Surrogate-model predictions

With ML-estimated HSE06, we obtain for the Cu(i)–As(Si) complex in diamond cubic Si [Fd-3m] a pairing energy (Fermi level at the conduction band minimum, > 0 is attractive) of 0.43 eV. Calculations on the Mg(B)–Ga(N) complex in hexagonal BN with ML-estimated HSE06 yield a pairing energy (neutral pair from neutral constituents, > 0 is attractive) of 3.08 eV. With ML-HSE06, we obtain for the Mg(Ge)–Au(Si) complex in zinc-blende SiGe [F-43m] (ordered arrangement of the alloy atoms) a pairing energy (Fermi level at the conduction band minimum, > 0 is attractive) of -0.15 eV. Calculations on the N(i)–Al(Zr) complex in HfZrO4 [Pc] (ordered arrangement of the alloy atoms) with estimated HSE06 (remark: shallow levels aren't counted) yield a (+/0) defect level below the bottom of the conduction band of 3.01 eV.